In place of calculations or measurements, all entries below give a machine-learned model's estimate of what the named method would yield. Some random noise has been added.

Question: For the defect in diamond-cubic Ge (Fd-3m) made by adding an interstitial manganese atom to a monovacancy with three B substituted in its first shell, what is the capture energy (drop in energy on adding one neutral interstitial to the neutral cluster) in ML-HSE06? Answer: 3.87 eV.
The table lists the ML-HSE06 interstitial binding energy (relative to the existing neutral cluster and a distant neutral interstitial, positive if bound) for diamond-cubic Ge containing carbon at an interstitial site attached to a complex of one vacancy and two Sn on adjoining lattice sites as 4.7 eV.
Turning to S on Ge's site next to Sb on Ge's site in zinc-blende SiGe (F-43m, an ordered alloy), the ML-HSE06 complex binding energy for neutral defects (energy released on pairing) amounts to about 0.6 eV.
With the ML-HSE06 functional, the binding energy (positive if they attract) (between neutral defects) for the complex formed by a C interstitial and a N interstitial in diamond-cubic Ge (Fd-3m) works out to 2.7 eV.
The binding energy (positive if they attract) (between neutral defects) obtained with ML-HSE06 for a nearest-neighbor Li_Si–Hf_Si pair in elemental silicon-I is about 2.72 eV.
Evaluating the binding energy of the added interstitial for one nickel atom in an interstitial position trapped by a dopant-vacancy complex of composition In2V in diamond-cubic Ge (Fd-3m) (remark: all defects neutral) with ML-HSE06 gives 2.1 eV.
ML-HSE06 | C_{i}-Te_{Si} in diamond cubic Si | pair binding energy for neutral pair from neutral constituents (positive if bound) | 0.8 eV
With the ML-HSE06 functional, the E_bind (isolated defects minus complex) for neutral pair from neutral constituents for a N–Cr defect pair (N_{Ge}–Cr_{i}) in Ge works out to 2.9 eV.
The entry for the complex formed when an extra sodium atom between lattice sites joins a vacancy whose nearest neighbours include three Mg in diamond-cubic Ge (Fd-3m) records the ML-HSE06 interstitial binding energy (relative to the existing neutral cluster and a distant neutral interstitial, positive if bound) as 1.3 eV.
The ML-HSE06 result for the interstitial-to-cluster binding energy of oxygen at an interstitial site attached to a vacant site bordered by three Si in substitutional positions in diamond-cubic Ge (Fd-3m) (remark: all defects neutral) is 3.2 eV.
